Estimated by a model fitted to DFT

According to surrogate HSE06, the Si_O-W_Ti pair in tetragonal SrTiO3 has a Fermi-level-dependent binding energy at the host's own trapped hole's level of -0.29 eV. According to ML-estimated HSE06, a nearest-neighbor pair of interstitial Cu and Fe substituting for Al in α-Al2O3 [R-3c] has a binding energy for Fe_Al(0) + Cu_i(+1) → Fe_Al–Cu_i(+1) of 0.54 eV. According to ML-HSE06, Si on C's site next to interstitial F in diamond has a binding energy for Si_C(0) + F_i(-1) + h⁺ → Si_C–F_i(0) of 0.55 eV. At the ML-estimated HSE06 level, N on O's site next to Sr on Ti's site in anatase TiO2 shows a binding energy (attraction positive) for N_O(-1) + Sr_Ti(-2) → N_O–Sr_Ti(-3) of -0.56 eV. At the surrogate HSE06 level, the nearest-neighbour configuration of substitutional Bi on the Si site and the Ag-on-Si substitution in silicon shows a pair binding energy at total charge +1 of 0.38 eV. At the ML-predicted HSE06 level, a nearest-neighbor pair of Ta in place of one Zr atom and Ta in place of one Zr atom in monoclinic ZrO2 [P21/c] shows a Fermi-level-dependent binding energy at the conduction band's bottom of 0.18 eV. According to ML-estimated HSE06, a vacancy left by a missing Si atom adjacent to the B-on-Si substitution in β-Si3N4 has a binding energy of the complex formed via B_Si(-1) + v_Si(-4) → B_Si–v_Si(-5) of -1.72 eV. At the ML-predicted HSE06 level, the Ti_In-Li_i complex in bixbyite In2O3 shows a binding energy (positive if they attract) (Fermi level at the conduction band's bottom) of -0.24 eV. At the estimated HSE06 level, In substituting for Sn paired with W replacing a Sn atom in litharge-type SnO shows a E_B (neutral) of 0.89 eV. At the ML-estimated HSE06 level, a Ba atom occupying a Hf site paired with Ta in place of one Hf atom in polar orthorhombic HfO2 shows a binding energy associated with Ba_Hf(0) + Ta_Hf(+1) → Ba_Hf–Ta_Hf(+1) of 0.38 eV. According to estimated HSE06, Ga on Mg's site next to Te on O's site in rock-salt MgO has a pair binding energy at total charge -1 of 0.92 eV. At the ML-predicted HSE06 level, F at an interstitial site next to an interstitial Ni atom in fluorite CaF2 shows a binding energy (positive if they attract) (F_i(0) + Ni_i(+2) → F_i–Ni_i(+2)) of 1.17 eV. At the ML-estimated HSE06 level, the La-on-Ge substitution immediately neighbouring a single F atom replacing O in rutile GeO2 [P42/mnm] shows a pair binding energy at total charge +1 of 0.75 eV. According to ML-estimated HSE06, a nearest-neighbor pair of P at a Ga site and a Ge atom occupying a Ga site in beta-Ga2O3 [C2/m] has an equilibrium binding energy at mid-gap of -0.62 eV. According to ML-HSE06, a Be_Cd substitution next to a K interstitial in zinc-blende CdTe [F-43m] has a charge-conserving binding energy for Be_Cd(0) + K_i(+1) → Be_Cd–K_i(+1) of 0.04 eV. According to ML-HSE06, interstitial Co next to interstitial H in zinc-blende GaSb has a binding energy (Fermi level at the valence band's top) of -0.02 eV. According to ML-estimated HSE06, La on Ga's site next to Si on Ga's site in zinc-blende GaAs [F-43m] has a neutral binding energy of 0.13 eV. At the surrogate HSE06 level, a tin atom occupying a gallium site paired with an extra, interstitial lithium atom in wurtzite GaN shows a binding energy of the pair in charge state +2 of -0.45 eV. According to surrogate HSE06, the Mo_Ga substitutional defect directly beside the Be-on-Ga substitution in CuAu-I ordered InGaAs2 [P-4m2] (an ordered alloy) has a pair binding energy for a Fermi level at mid-gap of 0.26 eV. At the ML-HSE06 level, a single B atom replacing Al directly beside an interstitial Ni atom in wurtzite AlN shows a binding energy (Fermi level at the conduction band's bottom) of 0.95 eV. According to surrogate HSE06, the C_Al-Li_La pair in rhombohedral LaAlO3 has a binding energy with pair and constituents neutral of 5.34 eV. At the estimated HSE06 level, a complex of aluminum replacing a boron atom and silicon replacing an arsenic atom in cubic BAs [F-43m] shows a binding energy with pair and constituents neutral of 0.01 eV. According to ML-predicted HSE06, Te in place of one O atom beside Sb on the Y site in bixbyite Y2O3 has a defect-pair binding energy for Sb_Y(+2) + Te_O(0) → Sb_Y–Te_O(+2) of 1.14 eV. According to ML-predicted HSE06, the Si monovacancy with Be substituting for Ge as its nearest neighbour in SiGe, ordered as zinc blende (the real alloy is random) has a binding energy of the -3 complex of -0.24 eV. According to ML-HSE06, a complex of the Al_Sc substitutional defect and the W_Sc substitutional defect at nearest-neighbour separation in bixbyite Sc2O3 has a pair binding energy (Al_Sc(0) + W_Sc(+2) → Al_Sc–W_Sc(+2)) of 0.29 eV. At the ML-estimated HSE06 level, a nearest-neighbor pair of Li substituting for Zr and an In atom occupying a Hf site in HfZrO4 [Pc] (an ordered alloy) shows a neutral binding energy of 1.03 eV. At the estimated HSE06 level, Ba on In's site next to F on P's site in ZB InP shows a charge-conserving binding energy for Ba_In(-1) + F_P(+2) → Ba_In–F_P(+1) of 1.79 eV. At the ML-estimated HSE06 level, a Nb_B substitution paired with a nitrogen vacancy in h-BN shows a neutral-state association energy of 4.31 eV. At the ML-predicted HSE06 level, Na on Zn's site next to Na on Zn's site in zinc-blende ZnS shows a pair binding energy for a Fermi level at the valence band's top of -0.03 eV. At the ML-estimated HSE06 level, a tin atom occupying a silicon site next to a V_C vacancy in 4H-SiC shows a binding energy (attraction positive) for Sn_Si(0) + v_C(+2) → Sn_Si–v_C(+2) of 1.32 eV. At the estimated HSE06 level, Sb substituting for Zn beside an Ag_Zn substitution in wurtzite ZnO [P63mc] shows a binding energy of the neutral pair of 2.07 eV. According to surrogate HSE06, a complex of interstitial H and the Ga_Si substitutional defect at nearest-neighbour separation in alpha-quartz SiO2 [P3221] has a binding energy (positive if they attract) (Ga_Si(-1) + H_i(-1) → Ga_Si–H_i(-2)) of -0.81 eV.